Estimates, from a fitted model

# ML-estimated band gap [eV]; ML-estimated shear modulus [GPa]; ML-estimated Debye temperature [K]; ML-estimated bulk modulus B [gigapascals]; ML-estimated volume per atom [Å³]
Cd0.02Zn0.98Te is 2.25 23.0 224 49.8 28.2
Rb5SbP4Se12 is 1.99 7.3 142 13.9 31.3
KMg0.7S0.3As is 1.28 16.3 251 28.9 27.4
Cd0.7Zn0.3Te [F-43m] is 1.70 16.4 175 43.6 31.6
Fe0.99Co0.01I2 is 4.86 9.7 136 19.4 32.4
Yb3WI3O6 is 2.70 32.1 225 63 18.92
Ga5RbS6 is 2.85 18.0 240 28.6 23.9
Zr2CeBrO5 is 2.87 53 382 97 15.01
Rb2Al2Se5 is 2.56 8.5 158 16.6 30.4
ZnNaN is 1.43 53 461 80 12.94
Cu0.892In0.1Ga5.403Se7.605 is 1.90 23.8 244 46.3 23.9
Ti3Tl4Se9 is 0.44 14.6 157 30.9 26.0
Cs3Au1.88Bi0.12Cl9 is 1.95 5.6 119 11.1 31.2
ZnS0.9O0.1 is 3.21 33.3 341 82 19.01
Cd0.17Zn0.83S [P63mc] is 3.29 29.1 313 73 20.7
W0.88Nb0.12O3 is 2.92 55 361 81 14.17
Gd2La2SrO7 is 5.33 61 379 119 15.74
Ga7NdTe11 is 0.96 16.8 191 33.0 31.1
Cu2GeTe4Sn is 0.53 19.3 205 46.7 28.2
Rb2HgS2H4O2 is 2.88 8.4 171 17.7 18.18
La20Mo12Br4O63 is 3.03 40.6 339 93 15.00
In0.95Al0.05Te is 0.50 15.3 162 28.3 31.0
LuGa3S6 is 2.95 25.2 280 51 21.7
AlBTe3 is 1.57 15.0 189 26.0 28.0
CaGe0.95Si0.05P2O8 is 6.24 59 582 85 11.53
CuInYbBaO5 is 2.39 58 363 116 13.32
LiCa4Sb3O12 is 4.56 68 511 134 12.04
Zr3Ba3P4S19 is 2.58 15.6 241 28.0 24.9
Lu2S2.96Se0.04 is 3.13 34.2 267 75 23.6
In0.11Ga1.89HgSe4 [I-4] is 1.91 20.8 204 40.2 25.4
Mn0.91Cr0.09S2 is 1.64 33.1 344 60 19.08
Sr3La2TeO9 is 4.07 54 401 122 15.29